Estimates only: a machine-learned model predicted what each named method would give, and no value below is a calculation or measurement. Some random noise has been added.

The value we adopt for the ML-r2SCAN dopant segregation energy (best interface site relative to the semiconductor interior, negative if the interface is preferred) of interstitial Ni sitting between the Hf2Ni film and the Si(001) surface (remark: an idealized interface) is about -1.1 eV.
For the segregation energy per dopant atom of a single Ni interstitial at the interface that SiGe(001) forms with V5Si3 (remark: an idealized interface), ML-r2SCAN yields about -2.5 eV.
The value we adopt for the ML-r2SCAN segregation energy (final minus initial energy as the dopant leaves the semiconductor interior for the best interface site) of S on a host lattice site sitting between the PtGa2 (fluorite type) film and the Si(111) surface (remark: an idealized interface) is -2.2 eV.
ML-r2SCAN predicts the interfacial segregation energy (energy at the preferred interface site, taking the semiconductor interior as zero) for a substitutional Ga atom at the Yb/Si(110) interface (remark: an idealized interface) to be -1.30 eV.
The ML-r2SCAN value of the dopant segregation energy for N substituting for Si placed at the Co (hcp)-on-Si(001) interface (remark: an idealized interface) is -2.82 eV.
In this work, the segregation energy (best interface site versus semiconductor bulk, negative values favour pile-up) for a single B interstitial at the Si(110) face beneath a layer of ZrVSi (remark: an idealized interface) at the ML-r2SCAN level is -3.4 eV.
The ML-r2SCAN number for the minimum segregation energy (interface minus semiconductor interior, at the most favourable site) of the Ni interstitial at the buried interface of Zn-covered Si(111) (remark: an idealized interface) is -0.9 eV.
Here the interfacial segregation energy (energy at the preferred interface site, taking the semiconductor interior as zero) for the Ge_Si substitutional defect at the interface between Sb and Si(111) (remark: an idealized interface) is given by ML-r2SCAN as about -0.1 eV.
The short answer is that the ML-r2SCAN interface segregation energy (referenced to the dopant inside the semiconductor, negative if the best interface site attracts it) for the Se_Si substitutional defect at the interface of Ta5B6 on Si(110) (remark: an idealized interface) is -1.69 eV.
The short answer is that the ML-r2SCAN dopant segregation energy for P occupying one Ge site at the interface of Ge(111) with an overlayer of Zr3Si2 (U3Si2 type) (remark: an idealized interface) is -2.40 eV.
For one S atom in place of a host Si atom where W meets Si(111) (remark: an idealized interface), the bulk-to-interface segregation energy at the ML-r2SCAN level of theory is -1.8 eV.
Our ML-r2SCAN estimate of the best-site segregation energy (interface minus semiconductor interior) for the Cr3Ge/Ge(111) heterointerface hosting Zn on the Ge sublattice (remark: an idealized interface) is about -0.8 eV.
The ML-r2SCAN value of the segregation energy per dopant atom for the C_i defect at the Ge(111) face beneath a layer of TiAl3 (D022) (remark: an idealized interface) is -2.9 eV.
For N at a site normally held by Si located at the Si(111)/Gd5Si3 boundary (remark: an idealized interface), ML-r2SCAN gives the segregation energy per atom (most stable interface position minus a position inside the semiconductor) as -3.5 eV.
The ML-r2SCAN prediction for the segregation energy (energy change on moving the dopant from inside the semiconductor to its most stable interface site) of amorphous Lu2O3 on Ge(001) with a substitutional As atom at the interface (remark: an idealized interface; a learned potential made the glass) is about -0.29 eV.
